Values estimated by a neural network for real and hypothetical materials:

KSbO3/LaYO3 on SrSnO3(001); an ML model of a dielectric-dependent hybrid with spin–orbit coupling (remark: this method failed a lab check); conduction band offset ΔE_c (positive if lower in KSbO3) 3.9 eV
amorphous Fe69B16Cr10Si5; ML-r²SCAN (remark: a learned potential made the glass); energy of formation from the elements 0.1 eV/atom
U3Pt2O10 (Pmn21); ML-r2SCAN+U, with HSE06's ε∞; ε(0) 21
amorphous Se35Ti24Te23Ge18; ML-r2SCAN with HSE06's shift (remark: a learned potential made the glass; this method failed a lab check); estimated Tauc bandgap E_g 1.2 eV
AgBaPO4 (Pnma); ML-r2SCANh; E_f -2.4 eV/atom
Hf3Se2 (I4/mmm); ML-PBEsol with spin–orbit coupling; electron-phonon resistivity at 300 K 29 uOhm cm
TiCa11Sr4O16 (I4/mmm); ML-r²SCAN; E_f -3.1 eV/atom
CdSe/Hg0.3125Mg0.6875Se0.1875Te0.8125 interface on InAs0.1875P0.8125(001); ML-HSE06 with spin–orbit coupling (remark: this method failed a lab check); conduction band offset ΔE_c (positive if lower in CdSe) 0.8 eV
Pt4CaSi2(410) slab (Pnma); ML-r²SCAN; vacuum work function 4.3 eV
BaGa2Al2 (I4/mmm), (112) surface; ML-r²SCAN; γ_surf 0.8 J/m^2
BeNa2S2 (Pbcn); ML-r2SCAN+rVV10; G 20 GPa
Sn4Co3 (C2/m), Co–Sn exchange defect, charge: 0; ML-r²SCAN; site-exchange energy for two neighboring atoms 2.0 eV